formula  theory  remark  estimated Tauc gap [eV]
amorphous Si–P–Te–O–N (16.7 at.% Si, 12.5 at.% P, 5.6 at.% Te, 43.7 at.% O and 21.5 at.% N)  ML-r²SCAN with HSE06's shift  a learned potential made the glass; this method failed a lab check  3.77
amorphous LaAsTeSe (atomic ratio La:As:Te:Se = 17:18:20:45)  ML-r²SCAN with HSE06's shift  a learned potential made the glass; this method failed a lab check  1.34
amorphous Nb48La35Al17 oxide  ML-r²SCAN with HSE06's shift  a learned potential made the glass; this method failed a lab check  4.56
amorphous Ta–Ge–In–O (22.4 at.% Ta, 6.3 at.% Ge, 1.2 at.% In and 70.2 at.% O)  ML-r²SCAN with HSE06's shift  a learned potential made the glass; this method failed a lab check  4.78
amorphous Si–Y–B–O (22.7 at.% Si, 10.6 at.% Y, 2.1 at.% B and 64.5 at.% O)  ML-r²SCAN with HSE06's shift  a learned potential made the glass; this method failed a lab check  6.56
amorphous Ge28Sn7Te49Se16  ML-r²SCAN with HSE06's shift  a learned potential made the glass; this method failed a lab check  0.51
amorphous As18Se42Te40  ML-r²SCAN with HSE06's shift  a learned potential made the glass; this method failed a lab check  0.85
amorphous Si–Al–Ta–B–O (18.5 at.% Si, 6.2 at.% Al, 5.1 at.% Ta, 4.5 at.% B and 65.8 at.% O)  ML-r²SCAN with HSE06's shift  a learned potential made the glass; this method failed a lab check  5.35
amorphous Fe70In30 oxide  ML-r²SCAN with HSE06's shift  a learned potential made the glass; this method failed a lab check  3.34
amorphous Si–La–O–N (32.6 at.% Si, 7.2 at.% La, 28.9 at.% O and 31.3 at.% N)  ML-r²SCAN with HSE06's shift  a learned potential made the glass; this method failed a lab check  4.75
amorphous Sb46Ge20W34  ML-r²SCAN with HSE06's shift  a learned potential made the glass; this method failed a lab check  1.35
amorphous Te61Hf29Si10 oxynitride with 16% N  ML-r²SCAN with HSE06's shift  a learned potential made the glass; this method failed a lab check  3.35
amorphous Y–Ti–Ta–O (16.3 at.% Y, 16 at.% Ti, 3.2 at.% Ta and 64.5 at.% O)  ML-r²SCAN with HSE06's shift  a learned potential made the glass; this method failed a lab check  4.39
amorphous Si–Bi–Zr–O–N (19.4 at.% Si, 13.2 at.% Bi, 6.2 at.% Zr, 41.6 at.% O and 19.6 at.% N)  ML-r²SCAN with HSE06's shift  a learned potential made the glass; this method failed a lab check  3.38
a-Se0.55Te0.23As0.12S0.1  ML-r²SCAN with HSE06's shift  a learned potential made the glass; this method failed a lab check  1.05
amorphous Ag19Se51Al23S7  ML-r²SCAN with HSE06's shift  a learned potential made the glass; this method failed a lab check  1.89
amorphous Si–B–Ge–O (27.7 at.% Si, 5.5 at.% B, 1 at.% Ge and 65.8 at.% O)  ML-r²SCAN with HSE06's shift  a learned potential made the glass; this method failed a lab check  7.35
amorphous Y57Al20Lu12Ta11 oxide  ML-r²SCAN with HSE06's shift  a learned potential made the glass; this method failed a lab check  5.22
amorphous B80Si20 oxide  ML-r²SCAN with HSE06's shift  a learned potential made the glass; this method failed a lab check  8.07
amorphous GeSiTe (atomic ratio Ge:Si:Te = 47:34:19)  ML-r²SCAN with HSE06's shift  a learned potential made the glass; this method failed a lab check  0.61
amorphous Y–Hf–Mg–Si–O–N (29.7 at.% Y, 8.7 at.% Hf, 3.1 at.% Mg, 2.2 at.% Si, 29.8 at.% O and 26.5 at.% N)  ML-r²SCAN with HSE06's shift  a learned potential made the glass; this method failed a lab check  3.27
amorphous Ta–Ti–Bi–O (16 at.% Ta, 11.3 at.% Ti, 4.1 at.% Bi and 68.7 at.% O)  ML-r²SCAN with HSE06's shift  a learned potential made the glass; this method failed a lab check  4.15
amorphous P–La–O (17.8 at.% P, 15.1 at.% La and 67.1 at.% O)  ML-r²SCAN with HSE06's shift  a learned potential made the glass; this method failed a lab check  6.60
amorphous Si84Lu16 oxynitride with 13% N  ML-r²SCAN with HSE06's shift  a learned potential made the glass; this method failed a lab check  5.76